Neither calculated nor measured, every value below is a machine-learned model's estimate of what the named method would find. Some random noise has been added.

Question: For a complex of one Ag atom in place of a host Si atom and Li at an interstitial site at nearest-neighbour separation in SiGe, what is the neutral-pair binding energy in ML-HSE06? Answer: about 1.7 eV.
The table lists the ML-HSE06 interstitial trapping energy for Ru at an interstitial site held at a single In3V defect in Si (Fd-3m) (remark: all defects neutral) as 1.9 eV.
ML-r2SCAN puts the energy of segregation (dopant at the optimal interface site minus dopant in the semiconductor) for Se substituting for Ge at the boundary between Ge(111) and a film of Hf2Ga3 (remark: an idealized interface) at about -2.9 eV.
The ML-r2SCAN prediction for the relaxed interfacial work of separation of Au(111) on B-ended aluminium diboride-type NbB2(0001) with Cl impurities at 1.1e15 cm⁻² where the two meet (remark: not checked against measurements) is 0.45 J/m².
In ML-HSE06, the neutral binding energy (referenced to the two isolated neutral defects, positive if pairing is favoured) associated with a complex of an interstitial Zr atom and P on the O sublattice at nearest-neighbour separation in GeO2 (P3121) is about 2.51 eV.
Note on Pd(001) on VB(101) (CrB structure) with 4.4 atoms of H per square nanometre between them (remark: this method has passed no lab check, and failed one on pairs that react): relaxed adhesion energy (work per area to split the interface, minimized over which surface keeps the impurity) with ML-r2SCAN+rVV10 is 3.9 J/m².
The ML-r2SCAN value of the segregation energy (best interface site versus semiconductor bulk, negative values favour pile-up) for substitutional As at the buried interface of Ta2B-covered Si(110) (remark: an idealized interface) is -0.84 eV.
For a single Zn interstitial at the MoN (rock salt)/Si(001) interface (remark: an idealized interface), the ML-r2SCAN segregation energy is -1.83 eV.
Our ML-HSE06 estimate of the pair binding energy (neutral charge states, negative if unbound) for the first-neighbour pair formed by Te substituting for Ge and a substitutional Co atom in Ge (Fd-3m) is 2.2 eV.
Result for Mn occupying one Ge site in the first coordination shell of F at an interstitial site in SiGe, ML-HSE06 level, pair binding energy (neutral charge states, negative if unbound): 1.6 eV.
[ML-HSE06] The binding energy (separated minus paired, all defects neutral) for one Ta atom in place of a host N atom paired with the Sb-on-O substitution at nearest-neighbour distance in Si2N2O is 1.1 eV.
In the case of an interface between Ni2Ga3 (relaxed from COD 7221118) and Si(001) containing interstitial Mo (remark: an idealized interface), the dopant segregation energy (positive if the dopant prefers the semiconductor interior to every interface site) from ML-r2SCAN is -2.3 eV.
